Q: What does ML-r2SCAN give for the ZnAl4As4S (11-20) surface (R3m)?
A: The ionization potential (IP) is 5.62 eV.

Q: What does ML-r2SCAN+rVV10 give for the Sr5GeS3 (130) surface (Cmcm)?
A: The ionization potential (IP) is 2.55 eV.

Task: estimate the ML-r2SCAN+U+rVV10 result for the mercuric molybdate (010) surface (P2/c).
Answer: ionization potential (IP) 7.48 eV

Task: estimate the ML-r2SCAN result for the SmAuS2 (11-1) surface (P2_1/c) (remark: 4f levels left out).
Answer: ionization potential (IP) 5.46 eV

Q: What does ML-r2SCAN+U give for the Ba2HgMn2F14 (001) surface (C2/c)?
A: The ionization potential (IP) is 8.49 eV.

Task: estimate the ML-r2SCAN result for the Ca3SnTe4 (010) surface (Cmcm).
Answer: ionization potential (IP) 4.36 eV

Task: estimate the ML-r2SCAN result for the ordered Sn0.5Ge0.5O2 (100) surface (I4_1md).
Answer: ionization potential (IP) 7.94 eV

Task: estimate the ML-r2SCAN result for the Nd2ScAlO6 (11-2) surface (P2_1/c) (remark: 4f levels left out).
Answer: ionization potential (IP) 6.27 eV

Q: What does ML-r2SCAN give for the (121) surface of DyFeO3 (Pnma) (remark: 4f levels left out)?
A: The ionization potential (IP) is 5.69 eV.

Q: What does ML-r2SCAN give for the CsCaAsO4 (010) surface (P2_1/m)?
A: The ionization potential (IP) is 5.87 eV.

Q: What does ML-r2SCAN+U give for the Mn3Tl2Ge3O12 (110) surface (Ia-3d)?
A: The ionization potential (IP) is 5.56 eV.

Task: estimate the ML-r2SCAN+rVV10 result for the (110) surface of Y5AgSe8 (F-43m).
Answer: ionization potential (IP) 5.48 eV